Hf3ZrNb8 (R3m), (10-14) surface
functional: ML-DFT (r2SCAN)
vacuum work function: 3.61 eV